Estimated by a model fitted to DFT

monoclinic gallium oxide, substitutional Sr impurity at the Ga site complexed with a substitutional Mo impurity at the Ga site by ML-DFT-HSE06 -> binding energy (positive if they attract) (between neutral defects) 2.76 eV
cubic Y2O3 [Ia-3], S on O's site next to interstitial Li by ML-predicted DFT-HSE06 -> binding energy (positive if they attract) (S_O(+4) + Li_i(+1) → S_O–Li_i(+5)) -0.84 eV
alpha-quartz silica, Li interstitial complexed with a Cr interstitial by ML-estimated DFT-HSE06 -> binding energy (positive if they attract) (Cr_i(+1) + Li_i(+1) → Cr_i–Li_i(+2)) -0.99 eV
4H-SiC [P63mc], Be on Si's site next to Ge on C's site by ML-predicted DFT-HSE06 -> binding energy (positive if they attract) (Fermi level at the conduction band's bottom) 0.55 eV
rutile titanium dioxide [P4_2/mnm], substitutional Zn impurity at the Ti site complexed with a substitutional Mg impurity at the Ti site by ML-predicted DFT-HSE06 -> binding energy (positive if they attract) (Mg_Ti(0) + Zn_Ti(0) → Mg_Ti–Zn_Ti(0)) 0.59 eV
2H-molybdenum disulfide [P6_3/mmc], substitutional La impurity at the Mo site complexed with a substitutional Ga impurity at the Mo site by ML-predicted DFT-HSE06 -> binding energy (positive if they attract) (Ga_Mo(0) + La_Mo(0) → Ga_Mo–La_Mo(0)) 1.24 eV
diamond cubic Si [Fd-3m], Ag on Si's site next to Sn on Si's site by ML-DFT-HSE06 -> binding energy (positive if they attract) (Ag_Si(0) + Sn_Si(0) → Ag_Si–Sn_Si(0)) 0.29 eV
wurtzite zinc oxide, substitutional Re impurity at the Zn site complexed with a substitutional Mg impurity at the Zn site by ML-DFT-HSE06 -> binding energy (positive if they attract) (between neutral defects) 0.01 eV
monoclinic zirconia [P2_1/c], missing Zr atom complexed with a substitutional Se impurity at the O site by surrogate DFT-HSE06 -> binding energy (positive if they attract) (Fermi level at the host's own trapped hole's level) 3.5 eV
tetragonal rutile tin dioxide, substitutional Mg impurity at the Sn site complexed with a substitutional Ga impurity at the Sn site by estimated DFT-HSE06 -> binding energy (positive if they attract) (Ga_Sn(-1) + Mg_Sn(-1) → Ga_Sn–Mg_Sn(-2)) 0.09 eV
rutile GeO2 [P42/mnm], Li on Ge's site next to interstitial Na by ML-estimated DFT-HSE06 -> binding energy (positive if they attract) (between neutral defects) 4.04 eV
bixbyite indium oxide [Ia-3], substitutional P impurity at the In site complexed with a substitutional Hf impurity at the In site by estimated DFT-HSE06 -> binding energy (positive if they attract) (Hf_In(+1) + P_In(0) → Hf_In–P_In(+1)) 0.37 eV
HfZrO4 [Pc], B on Zr's site next to Y on Hf's site, an ordered alloy by ML-estimated DFT-HSE06 -> binding energy (positive if they attract) (B_Zr(+1) + Y_Hf(-1) → B_Zr–Y_Hf(0)) 1.27 eV
wurtzite aluminum nitride, substitutional Y impurity at the Al site complexed with a substitutional Se impurity at the N site by surrogate DFT-HSE06 -> binding energy (positive if they attract) (Se_N(+3) + Y_Al(+1) → Se_N–Y_Al(+4)) 0.43 eV
monoclinic HfO2 [P21/c], Se on O's site next to Zr on Hf's site by ML-DFT-HSE06 -> binding energy (positive if they attract) (between neutral defects) 0.06 eV
A-type lanthanum oxide, substitutional Ti impurity at the La site complexed with a substitutional Hf impurity at the La site by surrogate DFT-HSE06 -> binding energy (positive if they attract) (Hf_La(0) + Ti_La(-1) → Hf_La–Ti_La(-1)) 0.35 eV
monoclinic IGZO (InGaZnO4) [P2/m], missing Ga atom complexed with a substitutional P impurity at the O site, ordered arrangement of the alloy atoms by ML-predicted DFT-HSE06 -> binding energy (positive if they attract) (Fermi level at the conduction band's bottom) 0.65 eV
zinc-blende indium phosphide [F-43m], Mn interstitial complexed with P on the In site by estimated DFT-HSE06 -> binding energy (positive if they attract) (Fermi level at the conduction band's bottom) 1.11 eV
alpha-alumina [R-3c], Cl interstitial complexed with a substitutional Ga impurity at the Al site by estimated DFT-HSE06 -> binding energy (positive if they attract) (Ga_Al(0) + Cl_i(+1) → Ga_Al–Cl_i(+1)) 0.21 eV
cubic boron nitride (BN) [F-43m], substitutional C impurity at the N site complexed with a substitutional As impurity at the B site by ML-DFT-HSE06 -> binding energy (positive if they attract) (As_B(+1) + C_N(-1) → As_B–C_N(0)) 1.67 eV
zinc-blende cadmium telluride, substitutional C impurity at the Te site complexed with a substitutional Ag impurity at the Cd site by surrogate DFT-HSE06 -> binding energy (positive if they attract) (between neutral defects) 0.34 eV
α-gallium nitride, substitutional Hf impurity at the Ga site complexed with a substitutional F impurity at the N site by ML-predicted DFT-HSE06 -> binding energy (positive if they attract) (between neutral defects) 0.52 eV
zinc-blende SiGe [F-43m], Ni interstitial complexed with a substitutional As impurity at the Si site, ordered arrangement of the alloy atoms by estimated DFT-HSE06 -> binding energy (positive if they attract) (between neutral defects) 0.08 eV
rhombohedral LaAlO3 [R-3c], Na on Al's site next to Ta on Al's site by surrogate DFT-HSE06 -> binding energy (positive if they attract) (Na_Al(+1) + Ta_Al(+2) → Na_Al–Ta_Al(+3)) -0.03 eV